Machine-learning estimates, not calculations

With ML-predicted r2SCAN, we obtain for interstitial As diffusion in HfO2 (P21/c) (monoclinic, charge +5) a migration barrier of 2.74 eV.